The numbers that follow are not calculations or measurements: all are machine-learned estimates of what the specified method would give. Some random noise has been added.

Surrogate HSE06 binding energy (drop in energy from two distant neutral defects to one neutral pair) for monolayer MoS2 with Ru at a site normally held by Mo sitting right next to Si at a site normally held by S: 1.55 eV.
Here the binding energy (cost of moving the two defects far apart, all species neutral) for the Ni_Al substitutional defect as a nearest neighbour of the S_O substitutional defect in θ-Al2O3 is given by surrogate HSE06 as 1.6 eV.
Note that the surrogate HSE06 defect-pair binding energy (all species neutral, positive for attraction) for Sn on the In sublattice and a single B atom replacing In on neighbouring sites in InP is about 0.2 eV.
Method: surrogate r2SCAN; property: solute segregation energy (energy with the dopant at its preferred interface site less that with it in the semiconductor); structure: an interstitial O atom at the amorphous Al2O3/Si3Ge(001) interface (remark: an idealized interface; a learned potential made the glass); value: about -1.8 eV.
Note on a complex of La substituting for Ge and Na substituting for Ge at nearest-neighbour separation in Ge (Fd-3m) (remark: all defects neutral): defect-defect binding energy with surrogate HSE06 is about 2.9 eV.
Turning to silicon containing the Pd_i defect attached to a single Al2V defect, the surrogate HSE06 interstitial binding energy (relative to the existing neutral cluster and a distant neutral interstitial, positive if bound) amounts to 3.15 eV.
